# A fitted model's guesses for known or invented materials

With ML-r2SCAN+U, we obtain for BiCrMoO6 (bismuth chromium molybdenum oxide) (P4_2nm) (300 K) a κL (isotopically pure) of 3.7 W/(m·K).
Calculations on ZnSiP2 (I-42d) (temperature: 300) with ML-r2SCAN yield an average lattice thermal conductivity κL at 300 K without isotope scattering (Boltzmann transport equation, r2SCAN) of 30.6 W/(m·K).
Calculations on Ca3Mg3Ge4S14 (Cmm2) (temperature: 300) with ML-r2SCAN yield an average lattice thermal conductivity κL at 300 K without isotope scattering (Boltzmann transport equation, r2SCAN) of 0.74 W/(m·K).
With ML-r2SCAN, we obtain for Lu4HfSi2O12 (Cm) an average lattice thermal conductivity κL at 300 K without isotope scattering (Boltzmann transport equation, r2SCAN) of 8.2 W/(m·K).
With ML-r2SCAN, we obtain for Au(SO4)F (P-1) (300 K) a κL (isotopically pure) of 2.29 W/(m·K).
With ML-r2SCAN, we obtain for Mg2GaPN4 (I-4) (300 K) a κL (isotopically pure) of 53 W/(m·K).
With ML-r2SCAN, we obtain for Ba7Ge10Te6As2P14 (C2/c) an average lattice thermal conductivity κL at 300 K without isotope scattering (Boltzmann transport equation, r2SCAN) of 0.65 W/(m·K).
Calculations on Li11ZrSb5 (Cm) with ML-r2SCAN+rVV10 yield an average lattice thermal conductivity κL at 300 K without isotope scattering (Boltzmann transport equation, r2SCAN) of 1.63 W/(m·K).
Calculations on ordered Sr0.5Ca0.5Te2 (P4/nbm) (temperature: 300) with ML-r2SCAN+rVV10 yield an average lattice thermal conductivity κL at 300 K without isotope scattering (Boltzmann transport equation, r2SCAN) of 1.75 W/(m·K).
Calculations on GdScP2Se2S6 (P-4m2) (temperature: 300) with ML-r2SCAN yield an average lattice thermal conductivity κL at 300 K without isotope scattering (Boltzmann transport equation, r2SCAN) of 1.24 W/(m·K).
With ML-r2SCAN, we obtain for HoAuGe (holmium gold germanide) (F-43m) (300 K) a κL (isotopically pure) of 5.1 W/(m·K).
Calculations on ZnCd2Te3 (zinc cadmium telluride) (Cc) with ML-r2SCAN yield an average lattice thermal conductivity κL at 300 K without isotope scattering (Boltzmann transport equation, r2SCAN) of 4.4 W/(m·K).